Surrogate-model predictions for real and hypothetical materials.

ML-r2SCAN+rVV10 with HSE06 band edges predicts that the tetragonal RuIn3(001)/rock-salt TmN(100) heterojunction (remark: 4f levels left out) has a valence offset (film less substrate) of 0.8 eV.
ML-r2SCAN+rVV10 with HSE06 band edges predicts that the cubic K2Se(111)/tetragonal CuGaSe2(110) heterojunction has a valence offset (film less substrate) of 0.7 eV.
ML-r2SCAN+rVV10 with HSE06 band edges predicts that R3m InSe(0001) on Fd-3m Ga(100), fit 2 has a valence offset (film less substrate) of -0.9 eV.
ML-r2SCAN+rVV10 with HSE06 band edges gives the orthorhombic SrGd2O4(100)/tetragonal Bi2O2Se(101) heterojunction (remark: 4f levels left out) a valence offset (film less substrate) of -1.1 eV.
ML-r2SCAN+rVV10 with HSE06 band edges gives the zinc-blende AlSb(100)/rhombohedral KErS2(0001) heterojunction, fit 2 (remark: 4f levels left out) a valence offset (film less substrate) of -0.5 eV.
ML-r2SCAN+rVV10 with HSE06 band edges gives P21/c XeF4(10-2) on R-3m KPrS2(0001) (remark: 4f levels left out) a valence offset (film less substrate) of -3.2 eV.
ML-r2SCAN+rVV10 with HSE06 band edges gives Fd-3m Ge(110) on F-43m BeS(110) a valence offset (film less substrate) of 2.6 eV.
ML-r2SCAN+rVV10 with HSE06 band edges gives F-43m YNiSb(110) on Pm-3m Ca3BiN(110) a valence offset (film less substrate) of 0.0 eV.
ML-r2SCAN+rVV10 with HSE06 band edges gives the orthorhombic AlGaN2(010) [wurtzite (10-10)]/hexagonal WS2(0001) heterojunction a valence offset (film less substrate) of -1.3 eV.
ML-r2SCAN+rVV10 with HSE06 band edges gives the orthorhombic CaSO4(100)/orthorhombic ScAlO3(110) heterojunction a valence offset (film less substrate) of -1.0 eV.
ML-r2SCAN+rVV10 with HSE06 band edges predicts that the tetragonal MgF2(100)/tetragonal Bi2O2Se(103) heterojunction has a valence offset (film less substrate) of -5.3 eV.
ML-r2SCAN+rVV10 with HSE06 band edges gives the cubic RbF(100)/trigonal SiO2(01-11) heterojunction a valence offset (film less substrate) of 1.1 eV.
ML-r2SCAN+rVV10 with HSE06 band edges gives the rock-salt KF(100)/cuprite Cu2O(110) heterojunction, fit 2 a valence offset (film less substrate) of -4.6 eV.
ML-r2SCAN+rVV10 with HSE06 band edges predicts that the trigonal SrMg2Bi2(0001)/rhombohedral InSe(0001) heterojunction has a valence offset (film less substrate) of 1.9 eV.
ML-r2SCAN+rVV10 with HSE06 band edges predicts that the orthorhombic BiF3(101)/hexagonal CdSe(10-10) heterojunction has a valence offset (film less substrate) of -3.1 eV.
ML-r2SCAN+rVV10 with HSE06 band edges gives the cubic PbTe(110)/cubic CsCl(110) heterojunction a valence offset (film less substrate) of 2.8 eV.
ML-r2SCAN+rVV10 with HSE06 band edges gives the orthorhombic LaAsTe(001)/scheelite-type CaZnF4(101) heterojunction a valence offset (film less substrate) of 6.0 eV.
ML-r2SCAN+rVV10 with HSE06 band edges gives the γ-Bi2MoO6(100)/tetragonal TlInSe2(110) heterojunction a valence offset (film less substrate) of -2.6 eV.
ML-r2SCAN+rVV10 with HSE06 band edges gives the trigonal BeF2(10-10)/rhombohedral YOF(0001) heterojunction a valence offset (film less substrate) of -3.5 eV.
ML-r2SCAN+rVV10 with HSE06 band edges predicts that the chalcopyrite CaGeN2(110)/tetragonal HfO2(001) heterojunction has a valence offset (film less substrate) of 2.4 eV.
ML-r2SCAN+rVV10 with HSE06 band edges gives the cubic GaP(110)/rhombohedral MgPdF6(01-12) heterojunction a valence offset (film less substrate) of 3.1 eV.
ML-r2SCAN+rVV10 with HSE06 band edges predicts that P-3m1 HfS2(0001) on Fd-3m Ge(110) has a valence offset (film less substrate) of -1.5 eV.
ML-r2SCAN+rVV10 with HSE06 band edges gives the orthorhombic Ag5SbS4(010)/rhombohedral RbLuO2(10-14) heterojunction, fit 2 a valence offset (film less substrate) of 0.4 eV.
ML-r2SCAN+rVV10 with HSE06 band edges predicts that the trigonal SiO2(10-10)/rhombohedral Ag3AsSe3(11-20) heterojunction has a valence offset (film less substrate) of -3.9 eV.